Estimated by a model fitted to DFT

{"formula": "aluminium nitride", "case": "aluminum-site silicon paired with the chlorine interstitial (Si_Al–Cl_i)", "xc": "ML-hybrid DFT (HSE06)", "remark": "shallow levels aren't counted", "(2+/+) double donor level below the conduction band [eV]": 3.18}